Estimates, from a fitted model

Columns: ML-estimated Debye temperature [K]; ML-estimated enthalpy of formation ΔH_f [eV/atom]; ML-estimated volume modulus [GPa]; ML-estimated average volume per atom [Å³]
GaCrTi = 400 -0.32 130 14.78
DyCd = 210 -0.40 61 25.6
PPd = 300 -0.49 140 15.45
TiMg6 = 400 0.00 46 22.2
BaGe3Sb (Pbca, no. 61) = 230 -0.46 47 26.5
LaRu4Ge12 = 360 -0.35 130 17.29
PtReHoGd3O8 = 350 -3.06 160 13.52
MgSr2P2 = 320 -1.18 47 26.8
Al2Ru2Zr = 360 -0.67 160 15.90
AlB6Lu2 (Pbam) = 640 -0.63 190 10.21
Pd2.048Ni1.3Si0.5216Ge0.1304 = 320 -0.35 190 13.19
Li2H6O = 550 -0.59 18 7.84
Bi4Pd3Pr2 = 170 -0.78 80 24.4
YSb3 = 200 -0.65 56 27.2
Ni4HoAs2 = 350 -0.66 150 14.01
Mg1.2Zn1.8Sb0.4975Bi1.4925Te0.01 = 180 -0.22 47 25.8
PrGe2Ni3 (P6/mmm) = 330 -0.60 120 15.53
LaAu0.05Sn0.95Rh = 240 -0.90 100 22.7
Ge2Ni0.4Fe0.6 = 380 -0.11 130 14.76
LuOCu4 = 280 -0.75 130 13.06
Ta0.9Ru2.1 = 350 -0.23 290 14.81
Mn2.15Ir5B1.9Si0.1 = 300 -0.35 260 12.39
ZrSr0.05Eu1.53Se0.39 = 180 -0.58 35 31.9
Zr2HoSi4 = 480 -0.84 120 18.00